All values below are estimates from a machine-learned model of what the named method would give, not calculations or measurements. Some random noise has been added.

Note on Ir (111)/ZnTiO$_{3}$ (0001) (ilmenite type) with 1.1e15 C atoms per square centimetre between film and substrate (remark: not checked against measurements): interfacial work of separation (both surfaces relaxed, impurity retained by the one that binds it more strongly) with estimated r2SCAN is about 0.68 J m⁻².
Here the impurity-modified work of separation for an overlayer of In (101) on Hf-ended HfB$_{2}$ (0001) (aluminium diboride type) with 7.8e14 atoms/cm² of C at the buried interface (remark: not checked against measurements) is given by estimated r2SCAN as 2.1 J m⁻².
In the case of Ni (001) on LiGaO$_{2}$ (010) (β-NaFeO2 type) with 1.1e15 B atoms per square centimetre where the two meet (remark: not checked against measurements), the relaxed work of separation (impurity left on the energetically preferred surface) from estimated r2SCAN is 2.65 J m⁻².
If estimated r2SCAN+rVV10 is used for a film of Cr (110) on TiN (110) (rock salt type) with 6.6e14 Zr atoms per square centimetre at the interface (remark: this method has passed no lab check, and failed one on pairs that react), the resulting interfacial work of separation is 3.3 J m⁻².
Estimated r2SCAN predicts the relaxed separation energy per unit area for Al$_{3}$Sc (111) in contact with HfC (001) (rock salt type) across an interface containing O at a coverage of 0.75 ML (remark: not checked against measurements) to be 0.45 J m⁻².
If you need the relaxed work of separation (impurity left on the energetically preferred surface) for an overlayer of Al (111) on TaSi$_{2}$ (11-21) (C40 type) with S at an areal density of 8.7 nm^-2 at the buried interface (remark: this method has passed no lab check, and failed one on pairs that react), estimated r2SCAN+rVV10 gives 1.2 J m⁻².
